# Values estimated by a neural network for real and hypothetical materials (not calculations)

ML-r2SCAN+rVV10 predicts that Mn3Zr4Se7 (manganese zirconium selenide) (P-6) has a density of states at the Fermi level of 0.268 per eV per atom.

ML-r2SCAN gives the Na-Mg-Pt-Ga compound NaMg3Pt2Ga2 (P3m1) a density of states at the Fermi level of 0.345 per eV per atom.